Machine-learning estimates, not calculations

[ML-r2SCAN+rVV10] Ni₃N(0001) [P6₃22]/Al₅C₃N(0001) [P6₃/mmc] interface (remark: this method failed a lab check: work of separation): W_sep = 2.33 J m-2
[ML-r2SCAN+rVV10] BaSe₃(100) [P4̄2₁m]/Ca₂PI(0001) [R3̄m] interface: W_sep = 0.7 J m-2
[ML-r2SCAN+rVV10] P21/m Ta2Se3(10-1) on P-3m1 Pr2O2S(0001) (remark: this method failed a lab check: work of separation): W_sep = 0.55 J m-2
[ML-r2SCAN+rVV10] Pm-3m YbHg(110) on P-43m Cu3VS4(110) (remark: this method failed a lab check: work of separation): W_sep = 1.77 J m-2
[ML-r2SCAN+rVV10] P4/nmm BaZrN2(001) on C2/m BiSe2(100): W_sep = 1 J m-2
[ML-r2SCAN+rVV10] Al(111) [Fm3̄m]/Hf(101̄0) [P6₃/mmc] interface: W_sep = 3.22 J m-2
[ML-r2SCAN+rVV10] Cmcm NiB(110) on I-4 Zr3Te(100): W_sep = 3.83 J m-2
[ML-r2SCAN+rVV10] Ti₃SiC₂(0001) [P6₃/mmc]/CuNbO₃(021) [C2/m] interface (remark: this method failed a lab check: work of separation): W_sep = 3.69 J m-2
[ML-r2SCAN+rVV10] P6322 Ni3N(0001) on Pm-3m VIr3(111): W_sep = 5.46 J m-2
[ML-r2SCAN+rVV10] Pb(100) [Fm3̄m]/Nb₃Al₂C(110) [P4₁32] interface: W_sep = 1.91 J m-2
[ML-r2SCAN+rVV10] V₂B₃(010) [Cmcm]/TiIr₃(100) [Pm3̄m] interface: W_sep = 5.62 J m-2
[ML-r2SCAN+rVV10] TiSi(001) [Pnma]/NbRh₃(111) [Pm3̄m] interface: W_sep = 3.85 J m-2